A fitted model's guesses for real and hypothetical materials (not simulated directly):

[ML-r2SCAN+rVV10] Br1 F1 Gd1 H1 [No. 166]: zero-point energy correction = 71 meV atom⁻¹
[ML-DFT-r2SCAN] Ca2Au6V [Fm-3m]: reflectance at the dip = 55 %